Machine-learning estimates, not calculations

α-Al2O3, first-neighbour pair formed by a single Re atom replacing Al and a single As atom replacing O / estimated HSE06 / pair binding energy (As_O(+1) + Re_Al(+2) → As_O–Re_Al(+3)) 0.52 eV
Ge-I, Ru on the Ge sublattice as a nearest neighbour of interstitial N / ML-estimated HSE06 (remark: shallow levels aren't counted) / 0/-1 level, VBM-referenced 0.67 eV
TiO2 (I41/amd), interstitial Ta carrying total charge +3, anatase / ML-r2SCAN / migration barrier 1.66 eV
α-quartz SiO2, P on O's site next to interstitial F / estimated HSE06 / binding energy of the 0 complex 3.12 eV